According to ML-r2SCAN meta-GGA, amorphous P37Sn37Si26 oxide (remark: a learned potential made the glass) has a zero-frequency dielectric constant of 7.10.
At the ML-r2SCAN meta-GGA level, glassy ZTO (Zn:Sn = 77:23) (remark: a learned potential made the glass) shows a zero-frequency dielectric constant of 13.8.
According to ML-r2SCAN meta-GGA, glassy arsenic-antimony-sulfur (36 at.% As, 44 at.% Sb and 20 at.% S) (remark: a learned potential made the glass) has a zero-frequency dielectric constant of 30.4.
At the ML-r2SCAN meta-GGA level, glassy Ga15.2Ge10.1Si8.7B2.2O63.8 (remark: a learned potential made the glass) shows a zero-frequency dielectric constant of 7.09.
According to ML-r2SCAN meta-GGA, glassy Zr23.02W7.15La0.93O68.9 (remark: a learned potential made the glass) has a zero-frequency dielectric constant of 20.0.
At the ML-r2SCAN meta-GGA level, amorphous Ti49Hf32Ta19 oxide (remark: a learned potential made the glass) shows a zero-frequency dielectric constant of 23.3.
At the ML-r2SCAN meta-GGA level, glassy La-doped Ta2O5 (24 cation % La) (remark: a learned potential made the glass) shows a zero-frequency dielectric constant of 19.7.
According to ML-r2SCAN meta-GGA, glassy germanium-arsenic-tellurium-selenium (45 at.% Ge, 16 at.% As, 2 at.% Te and 37 at.% Se) (remark: a learned potential made the glass) has a zero-frequency dielectric constant of 19.2.
According to ML-r2SCAN meta-GGA, amorphous As38Ge17Sb15Ti30 (remark: a learned potential made the glass) has a zero-frequency dielectric constant of 22.8.
According to ML-r2SCAN meta-GGA, glassy scandium-arsenic-tellurium-selenium (25 at.% Sc, 14 at.% As, 18 at.% Te and 43 at.% Se) (remark: a learned potential made the glass) has a zero-frequency dielectric constant of 19.3.
According to ML-r2SCAN meta-GGA, glassy Hf23.4Ba8.9Al4.8O62.9 (remark: a learned potential made the glass) has a zero-frequency dielectric constant of 15.6.
According to ML-r2SCAN meta-GGA, glassy Si16.8Ti7.7Ca7P3.5O64.9 (remark: a learned potential made the glass) has a zero-frequency dielectric constant of 8.3.
At the ML-r2SCAN meta-GGA level, glassy Zr17.5Hf9.5Sr9.5O63.5 (remark: a learned potential made the glass) shows a zero-frequency dielectric constant of 18.8.
According to ML-r2SCAN meta-GGA, glassy Ta/La-doped TiO2 (13 cation % Ta and 11 cation % La) (remark: a learned potential made the glass) has a zero-frequency dielectric constant of 29.4.
According to ML-r2SCAN meta-GGA, glassy Al12.2Y10Si10Hf4.8O63 (remark: a learned potential made the glass) has a zero-frequency dielectric constant of 10.8.
According to ML-r2SCAN meta-GGA, amorphous Co91In9 oxide (remark: a learned potential made the glass) has a zero-frequency dielectric constant of 13.9.